Properties predicted by machine learning for possibly hypothetical materials.

Q: What does ML-r2SCAN+D3 give for GaGeSiTeSe glass (atomic ratio Ga:Ge:Si:Te:Se = 29:21:11:36:3) (remark: a learned potential made the glass)?
A: The predicted gap without tail states is 1.33 eV.

Q: What does ML-HSE06 hybrid DFT give for amorphous Si43Al33Y24 oxide (remark: a learned potential made the glass)?
A: The predicted gap with tail states is 5.69 eV.

Q: What does ML-HSE06 hybrid DFT give for Si–Sr–O glass (27.5 at.% Si, 8.7 at.% Sr and 63.8 at.% O) (remark: a learned potential made the glass)?
A: The predicted gap with tail states is 5.40 eV.

Q: What does ML-r2SCAN+D3 give for amorphous Si–Sb–Te (9 at.% Si, 7 at.% Sb and 84 at.% Te) (remark: a learned potential made the glass)?
A: The predicted gap without tail states is 0.94 eV.

Q: What does ML-HSE06 hybrid DFT give for Zn–Al–O glass (43.3 at.% Zn, 5.4 at.% Al and 51.3 at.% O) (remark: a learned potential made the glass)?
A: The predicted gap with tail states is 3.48 eV.

Q: What does ML-r2SCAN meta-GGA give for Si–Y–O glass (24.6 at.% Si, 10.5 at.% Y and 64.9 at.% O) (remark: a learned potential made the glass)?
A: The predicted gap with tail states is 4.73 eV.

Task: estimate the ML-r2SCAN meta-GGA result for Ge–Mg–O glass (20 at.% Ge, 20 at.% Mg and 60 at.% O) (remark: a learned potential made the glass).
Answer: predicted gap with tail states 3.52 eV

Q: What does ML-HSE06 hybrid DFT give for Mg–Al–Si–Ti–O glass (18 at.% Mg, 15.1 at.% Al, 4.6 at.% Si, 4.2 at.% Ti and 58.2 at.% O) (remark: a learned potential made the glass)?
A: The predicted gap with tail states is 4.72 eV.

Task: estimate the ML-HSE06 hybrid DFT result for GeSbTeS glass (atomic ratio Ge:Sb:Te:S = 20:10:25:45) (remark: a learned potential made the glass).
Answer: predicted gap without tail states 2.03 eV

Q: What does ML-r2SCAN meta-GGA give for Si–Mg–O–N glass (28.7 at.% Si, 10.1 at.% Mg, 48.3 at.% O and 12.8 at.% N) (remark: a learned potential made the glass)?
A: The predicted gap with tail states is 3.63 eV.

Q: What does ML-r2SCAN+D3 give for amorphous Ge11Si4Se85 (remark: a learned potential made the glass)?
A: The predicted gap without tail states is 1.74 eV.

Task: estimate the ML-r2SCAN meta-GGA result for amorphous Al70Si26Ta4 oxide (remark: a learned potential made the glass).
Answer: predicted gap with tail states 4.27 eV